Estimated by a model fitted to DFT

{"compound": "wurtzite ZnO", "system": "I on O's site next to Li on Zn's site", "method": "estimated HSE06", "remark": "shallow levels aren't counted", "ε(+2/+1) referenced to the valence band edge [eV]": 0.44}
{"compound": "monoclinic ZrO2", "system": "one F atom in place of a host O atom paired with an extra Ni atom between lattice sites at nearest-neighbour distance", "method": "surrogate HSE06", "remark": "shallow levels aren't counted", "+3/+2 level, VBM-referenced [eV]": 1.98}